Calculated results with some random noise added

hexagonal GaN, complex of one P atom in place of a host N atom and a single C atom replacing N at nearest-neighbour separation
functional: approximate HSE06
+1/0 ionization level above the VBM: 0.88 eV

α-Al2O3, C on Al's site next to F on O's site
functional: approximate HSE06
remark: C_Al–F_O can rearrange into a lower defect
+3/+2 charge-state transition energy above the VBM: 0.21 eV